Within ML-r2SCAN, the (01-12) surface of Hf3Zr2Ir15C20 in R3m is found to have a DFT-r2SCAN adsorption energy of atomic fluorine of -1.53 eV.
Within ML-r2SCAN, the (110) surface of MnMoSb in F-43m, cubic is found to have an adsorption energy of CO calculated with the r²SCAN functional of -2.37 eV.
The (0001) surface of MgSe in R-3m, rhombohedral was studied in ML-RPBE, where its RPBE-calculated sulfur adsorption energy ΔE_S* equals 1.18 eV.
The (101) surface of PtIr in P4/mmm was studied in ML-RPBE, where its RPBE-calculated oxygen adsorption energy ΔE_O* equals 0.90 eV.
Within ML-RPBE, the (0001) surface of H2NiSi in P-3m1, trigonal is found to have a RPBE-calculated hydrogen adsorption energy ΔE_H* of 0.38 eV.
The (331) surface of Co3Ga4In3Ir6 in Cmm2, orthorhombic was studied in ML-r2SCAN, where its DFT-r2SCAN adsorption energy of atomic hydrogen equals -0.81 eV.
Within an ML model of the study of adsorption in HSE06 (starting from r2SCAN+rVV10's structures), the (001) surface of AsIrPd in P4/nmm, tetragonal is found to have a carbon adsorption energy calculated with the HSE06 hybrid functional of 3.09 eV.
Within an ML model of the study of adsorption in HSE06+D4 (starting from r2SCAN+rVV10's structures), the (001) surface of CdGeP2 in I-42d, tetragonal is found to have a sulfur adsorption energy E_ads at the HSE06-D4 level of -0.75 eV.
The (130) surface of Sc4SbSe2 in Cmcm was studied in ML-RPBE, where its RPBE-calculated hydrogen adsorption energy ΔE_H* equals -0.90 eV.
The (104) surface of ordered RhIn0.75Al0.25 in P4/mmm, tetragonal was studied in an ML model of the study of adsorption in HSE06+D4 (starting from r2SCAN's structures), where its nitrogen adsorption energy E_ads at the HSE06-D4 level equals 0.36 eV.
Within ML-RPBE, the (10-10) surface of PtSr in P63/mmc, hexagonal is found to have a RPBE-calculated nitrogen adsorption energy ΔE_N* of 0.89 eV.
The (101) surface of NdRuSi2 in P21/m, monoclinic was studied in ML-r2SCAN, where its DFT-r2SCAN adsorption energy of atomic fluorine equals -2.17 eV.
Within ML-RPBE, the (001) surface of CaCu4Si2 in P4/mmm is found to have a RPBE-calculated oxygen adsorption energy ΔE_O* of -1.38 eV.
Within an ML model of the study of adsorption in HSE06 (starting from r2SCAN+rVV10's structures), the (102) surface of MnZn2Ru3 in P4/mmm is found to have a sulfur adsorption energy calculated with the HSE06 hybrid functional of -2.47 eV.
The (0001) surface of K2PdZn in R3m, rhombohedral was studied in an ML model of the study of adsorption in HSE06 (starting from r2SCAN's structures), where its chlorine adsorption energy calculated with the HSE06 hybrid functional equals -2.08 eV.
Within an ML model of the study of adsorption in HSE06 (starting from r2SCAN's structures), the (100) surface of CNbTi2 in Cmmm, orthorhombic is found to have a nitrogen adsorption energy calculated with the HSE06 hybrid functional of -3.20 eV.